Estimated by a model fitted to DFT

Compound, Theory, Work of separation per unit area [J/m²]
half-Heusler LiAlGe(110)/cubic Ca3SnO(110) interface, ML-predicted r2SCAN+rVV10, 0.98
trigonal CaIr2P2(10-10)/hexagonal CaAgAs(10-10) interface, ML-predicted r2SCAN+rVV10, 1.89